| Formula | Space group | System | Method | Surface energy [J/m²] |
|---|---|---|---|---|
| lanthanum indate | R3c, No. 161 | (112̄0) surface plane | ML-r²SCAN+rVV10 | 1.4 |